Sn(OH)Br [Pnma, #62]
functional: ML-DFT-r2SCAN
predicted least direct gap with spin-orbit coupling: 2.97 eV

SeO2F2 [P4/mmm, #123]
functional: ML-DFT-HSE06
predicted least direct gap with spin-orbit coupling: 4.45 eV

NaSr3YW8O29 [I-4, #82]
functional: ML-DFT-HSE06
predicted least direct gap with spin-orbit coupling: 5.66 eV

NaIO2F2 [Cmcm]
functional: ML-DFT-r2SCAN
predicted least direct gap with spin-orbit coupling: 5.03 eV

LuTaON2 [Pmc21, #26]
functional: ML-DFT-HSE06
predicted least direct gap with spin-orbit coupling: 2.96 eV

Sc2GeS5 [Imm2, #44]
functional: ML-DFT-HSE06
predicted least direct gap with spin-orbit coupling: 2.15 eV

Bi6BaO8(SeO4)2 [C2, #5]
functional: ML-DFT-r2SCAN
predicted least direct gap with spin-orbit coupling: 2.96 eV

NdHfSbS6 [R-3, #148]
functional: ML-r²SCAN+rVV10
remark: 4f levels left out
predicted least direct gap with spin-orbit coupling: 1.01 eV

SrEuCl4 [C2/m, #12]
functional: ML-DFT-HSE06
predicted least direct gap with spin-orbit coupling: 2.92 eV

SrAl2Te4 [I-4, #82]
functional: ML-DFT-HSE06
predicted least direct gap with spin-orbit coupling: 2.68 eV

Al3Si2P3 [R3m, #160]
functional: ML-r²SCAN+rVV10
predicted least direct gap with spin-orbit coupling: 1.35 eV

BaBrF [P4/nmm]
functional: ML-GW (G0W0 from r²SCAN)
predicted least direct gap with spin-orbit coupling: 7.50 eV

Sr6N3H2I [P-3m1, #164]
functional: ML-DFT-r2SCAN
predicted least direct gap with spin-orbit coupling: 2.17 eV

NaIn2NbO6 [P21/c, #14]
functional: ML-DFT-HSE06
predicted least direct gap with spin-orbit coupling: 4.21 eV

CsTl2CaCl5 [Immm, #71]
functional: ML-r²SCAN+rVV10
predicted least direct gap with spin-orbit coupling: 3.94 eV

Cs2Ba3H2Sb2S10 [C2/m, #12]
functional: ML-DFT-HSE06
predicted least direct gap with spin-orbit coupling: 3.06 eV

Cd2Al2Te5 [C2, #5]
functional: ML-r²SCAN+rVV10
predicted least direct gap with spin-orbit coupling: 1.73 eV

LiCuAl2S4 [I-42m]
functional: ML-GW (G0W0 from r²SCAN)
predicted least direct gap with spin-orbit coupling: 3.30 eV

LiTaN2 [C2/c, #15]
functional: ML-DFT-HSE06
predicted least direct gap with spin-orbit coupling: 2.07 eV

K2ThCl8 [C2/m, #12]
functional: ML-r²SCAN+rVV10
predicted least direct gap with spin-orbit coupling: 3.18 eV

YPtI [P-3m1]
functional: ML-DFT-HSE06
predicted least direct gap with spin-orbit coupling: 0.97 eV

Ag2HgSI2 [Cmc21]
functional: ML-r²SCAN+rVV10
predicted least direct gap with spin-orbit coupling: 1.71 eV

Cs2Ba3Li2Sb2S10 [C2/m]
functional: ML-r²SCAN+rVV10
predicted least direct gap with spin-orbit coupling: 2.24 eV

Ag2Ga2SeS3 [C2]
functional: ML-GW (G0W0 from r²SCAN)
predicted least direct gap with spin-orbit coupling: 2.13 eV

PbOsBr6 [C2/c, #15]
functional: ML-r²SCAN+rVV10
predicted least direct gap with spin-orbit coupling: 0.50 eV

AgBiSeS [R3m, #160]
functional: ML-DFT-r2SCAN
predicted least direct gap with spin-orbit coupling: 0.79 eV

TlCaAcCl6 [P-31c, #163]
functional: ML-DFT-HSE06
predicted least direct gap with spin-orbit coupling: 5.37 eV

SrUTiO6 [P21/c, #14]
functional: ML-DFT-HSE06
predicted least direct gap with spin-orbit coupling: 3.73 eV

K2ScInI6 [R3, #146]
functional: ML-r²SCAN+rVV10
predicted least direct gap with spin-orbit coupling: 1.80 eV

beta-HfB2O5
functional: ML-GW (G0W0 from r²SCAN)
predicted least direct gap with spin-orbit coupling: 7.57 eV

Rb6Ac4LaInS12 [P21/c, #14]
functional: ML-DFT-HSE06
predicted least direct gap with spin-orbit coupling: 2.99 eV

Er6PdI10 [P-1, #2]
functional: ML-DFT-HSE06
remark: 4f levels left out
predicted least direct gap with spin-orbit coupling: 0.90 eV